- Im-3m Na(100) on Pm-3m TlCl(110): ML-r²SCAN+rVV10 with HSE06 band edges (remark: this method failed a lab check) electron injection barrier -0.43 eV
- Cu₃CoO₂ in R3̄m, No. 166: ML-r²SCAN+U estimated band gap 0.80 eV
- Re₄V₅ in R3̄, No. 148, (213̄1) facet: ML-r2SCAN meta-GGA surface energy γ 3.65 J m-2
- SAl₃ in R3̄m, No. 166, (202̄5) facet: ML-r2SCAN meta-GGA WF 4.04 eV